Predictions of a model fitted to DFT for real and hypothetical materials (not simulated directly):

compound, space group, method, electronic polarizability [Å³ per formula unit]
lanthanum fluorocarbonate, "P-62m, hexagonal", ML-hybrid DFT (HSE06), 7.0
Co2AgF9, "C2, monoclinic", ML-hybrid DFT (HSE06), 18.2
NpBr4, I41/amd, ML-hybrid DFT (HSE06), 20.7
AlCuLa2Se5, "Cmmm, orthorhombic", ML-hybrid DFT (HSE06), 34.9
GaCeSrO4, "I4mm, tetragonal", ML-DFT (r2SCAN), 12.3
MnN2Se2, "P-1, triclinic", ML-r²SCAN+rVV10 and PBEsol+U, 20.1
ZnSe2O6F2, "P-3, trigonal", ML-hybrid DFT (HSE06), 12.6
Cd2Te2AsP3, C2, ML-DFT (r2SCAN), 38.9